* Sn5O6 [C2/m, no. 12], (10-1) face: an ML model of the study of adsorption in HSE06 (starting from r2SCAN's structures) hybrid-DFT (HSE06) adsorption energy for *N 2.13 eV